| Crystal | Symmetry | System | Method | Result |
|---|---|---|---|---|
| Bi2BeS4 | P21/c | (010) surface | ML-r2SCAN | ionization energy 5.92 eV |
| FeMo2Ir9 | P4/mmm | - | ML-r2SCAN | plasma energy 4.35 eV |